These calculated values have been blurred a little, so none is exact

Within approximate HSE06, one Sr atom in place of a host Hf atom with the Ca-on-Hf substitution as its nearest neighbour in monoclinic HfO2 is found to have an energy released by the reaction Ca_Hf(-2) + Sr_Hf(-2) → Ca_Hf–Sr_Hf(-4) of -0.78 eV.
Within approximate HSE06, Si on Zr's site next to interstitial H in monoclinic ZrO2 is found to have a +1/-1 ionization level above the VBM of 3.62 eV.